Surrogate-model predictions

formula, space group, system, theory, remark, result
β-silicon nitride, -, indium-vacancy pair (InSi–VSi), ML-HSE06, shallow levels aren't counted, transition level above valence band (-4/-5) 3.89 eV
IGZO (InGaZnO4), P2/m, "lutetium-vacancy pair (LuIn–VZn), an ordered alloy", estimated HSE06, -, binding energy (positive if they attract) (Lu_In(0) + v_Zn(-2) → Lu_In–v_Zn(-2)) 0.09 eV
wurtzite AlN, P63mc, K on Al's site next to Y on Al's site, surrogate HSE06, shallow levels aren't counted, transition level above valence band (+2/+1) 0.3 eV
zinc-blende cadmium telluride, F-43m, complex of the hydrogen interstitial and the vanadium interstitial, ML-predicted HSE06, -, binding energy (positive if they attract) (H_i(+1) + vanadium_i(+1) → H_i–vanadium_i(+2)) 0.06 eV
diamond-cubic germanium, -, "diffusion of interstitial tellurium, neutral charge state", estimated HSE06, -, migration barrier 1.36 eV
β-gallium oxide, C2/m, yttrium-chlorine pair (Y_Ga–Cl_i), ML-estimated HSE06, -, binding energy (positive if they attract) (between neutral defects) 0.38 eV
sphalerite (zinc sulfide), -, indium-copper pair (In_Zn–Cu_i), ML-predicted HSE06, -, binding energy (positive if they attract) (between neutral defects) 1.26 eV
rutile TiO2, P42/mnm, Ag on Ti's site next to Nb on Ti's site, surrogate HSE06, shallow levels aren't counted, transition level above valence band (-2/-3) 3.32 eV
bixbyite In2O3, Ia-3, Ga on In's site next to interstitial Cl, estimated HSE06, shallow levels aren't counted, transition level above valence band (+2/+1) 0.14 eV
zircon-type hafnium silicate, -, copper-silicon pair (CuSi–SiHf), estimated HSE06, -, binding energy (positive if they attract) (Cu_Si(-3) + Si_Hf(0) → Cu_Si–Si_Hf(-3)) 1.02 eV
4H-silicon carbide, -, "diffusion of interstitial iron, 3+ charge state", ML-r²SCAN, -, migration barrier 2.73 eV
diamond (carbon), -, vacancy-potassium pair (V_C–K_i), ML-HSE06, -, binding energy (positive if they attract) (v_C(0) + K_i(+1) → v_C–K_i(+1)) 3.37 eV